Approximate values from a learned model for materials that may not exist (not first-principles results).

Task: estimate the ML-DFT-LDA result for As2PSSc4 (P2/m, No. 10).
Answer: estimated band gap 0.00 eV